Estimated by a model fitted to DFT

rutile GeO2 (P4_2/mnm), migration of the Cr interstitial, q = 0 by estimated DFT-r2SCAN => migration barrier 0.64 eV
hexagonal La2O3 (P-3m1), migration of the As interstitial, q = +5 by estimated DFT-r2SCAN => migration barrier 2.02 eV
ZrO2 (P21/c), Si migration by the vacancy mechanism, monoclinic, on O's site, paired with a vacancy of O, charge -2 by ML-DFT-r2SCAN => migration barrier 3.04 eV
YF3 (Pnma), W migration by the interstitial mechanism, orthorhombic, charge +6 by surrogate DFT-r2SCAN => migration barrier 2.77 eV